Machine-learning estimates, not calculations

| compound | symmetry | case | method | result |
|---|---|---|---|---|
| AlN | - | Zr–Sn complex (Zr<sub>Al</sub>–Sn<sub>Al</sub>) | surrogate HSE06 hybrid DFT | binding energy E<sub>b</sub> ((Sn<sub>Al</sub>–Zr<sub>Al</sub>)[-] formed from Sn<sub>Al</sub>[-] + Zr<sub>Al</sub>[0], isolated defects minus complex) 1.15 eV |
| Si | - | N–Ag complex (N<sub>i</sub>–Ag<sub>Si</sub>) | ML-estimated HSE06 hybrid DFT | binding energy E<sub>b</sub> ((Ag<sub>Si</sub>–N<sub>i</sub>)[+] formed from Ag<sub>Si</sub>[0] + N<sub>i</sub>[+], isolated defects minus complex) 1.16 eV |
| 4H-CSi | - | N–Li complex (N<sub>i</sub>–Li<sub>i</sub>) | estimated HSE06 hybrid DFT | binding energy E<sub>b</sub> ((Li<sub>i</sub>–N<sub>i</sub>)[+] formed from Li<sub>i</sub>[+] + N<sub>i</sub>[0], isolated defects minus complex) 0.97 eV |
| o-HfO<sub>2</sub> | No. 29 | W–Lu complex (W<sub>Hf</sub>–Lu<sub>Hf</sub>) | surrogate HSE06 hybrid DFT | binding energy E<sub>b</sub> (Fermi energy at mid-gap, isolated defects minus complex) 0.42 eV |
| anatase O<sub>2</sub>Ti | No. 141 | Mg–In complex (Mg<sub>Ti</sub>–In<sub>Ti</sub>) | ML-estimated HSE06 hybrid DFT | binding energy E<sub>b</sub> (Fermi energy at mid-gap, isolated defects minus complex) -0.2 eV |
| quartz (O<sub>2</sub>Si) | No. 154 | Be–Be complex (Be<sub>i</sub>–Be<sub>i</sub>) | estimated HSE06 hybrid DFT | binding energy E<sub>b</sub> ((Be<sub>i</sub>–Be<sub>i</sub>)[0] formed from Be<sub>i</sub>[0] + Be<sub>i</sub>[0], isolated defects minus complex) 0.59 eV |
| GaN | - | Ca–C complex (Ca<sub>Ga</sub>–C<sub>N</sub>) | ML-predicted HSE06 hybrid DFT | binding energy E<sub>b</sub> ((C<sub>N</sub>–Ca<sub>Ga</sub>)[2-] formed from C<sub>N</sub>[-] + Ca<sub>Ga</sub>[-], isolated defects minus complex) -1.16 eV |
| InP | - | S–Cu complex (S<sub>P</sub>–Cu<sub>In</sub>) | surrogate HSE06 hybrid DFT | binding energy E<sub>b</sub> ((Cu<sub>In</sub>–S<sub>P</sub>)[0] formed from Cu<sub>In</sub>[-] + S<sub>P</sub>[+], isolated defects minus complex) 0.62 eV |